Estimated by a model fitted to DFT

corundum (Al2O3), Sn on Al's site next to interstitial Cu by ML-predicted HSE06 (remark: shallow levels aren't counted) => transition level above valence band (+3/+2) 2.14 eV
α-quartz SiO2, nearest-neighbor pair of a Li atom at an interstitial site and interstitial C by estimated HSE06 => complex binding energy for total charge 0 2.12 eV
zinc-blende SiGe, substitutional Bi on the Si site in the first coordination shell of the C-on-Si substitution, an ordered alloy by surrogate HSE06 => binding energy of the pair in charge state +1 0.2 eV
rhombohedral LaAlO3, Fe interstitial carrying total charge 0 by ML-r2SCAN => rate-limiting migration barrier 1.28 eV
YOF, -3 state of the Sb_Y–V_Y complex, rhombohedral by ML-estimated r2SCAN => migration enthalpy 3.01 eV
Cu2O, Pd(i) [+2], cuprite by surrogate r2SCAN => migration barrier 0.81 eV
bixbyite In2O3, O on In's site next to interstitial Fe by ML-predicted HSE06 (remark: shallow levels aren't counted) => +1/0 charge-state transition energy above the VBM 2.29 eV
4H-SiC (P63mc), complex of a Be interstitial and a Li_i interstitial by estimated HSE06 => binding energy for Be_i(0) + Li_i(-1) → Be_i–Li_i(-1) 0.82 eV
wurtzite GaN, extra Cl atom between lattice sites with a single Li atom replacing Ga as its nearest neighbour by surrogate HSE06 => binding energy with the Fermi level at the valence band's top 2.01 eV
zinc-blende InP, one As atom in place of a host In atom immediately neighbouring Sn substituting for In by estimated HSE06 => binding energy (positive if they attract) (As_In(0) + Sn_In(+1) → As_In–Sn_In(+1)) 0.14 eV
quartz-type GeO2, substitutional Ca on the Ge site and substitutional Al on the Ge site side by side by surrogate HSE06 => binding energy (Fermi level at the conduction band's bottom) -1.52 eV
C (Fd-3m), O on C's site next to interstitial Na by surrogate HSE06 => fixed-charge binding energy (q = +2) -0.11 eV